Task: estimate the ML-r2SCAN+rVV10 with HSE06 band edges result for ML MoSSe (S side down) in contact with VN(100) (remark: this method failed a lab check).
Answer: electron barrier 0.2 eV

Task: estimate the ML-r2SCAN+rVV10 with HSE06 band edges result for monolayer GeS on MoSi2(110) (remark: this method failed a lab check).
Answer: electron barrier 0.9 eV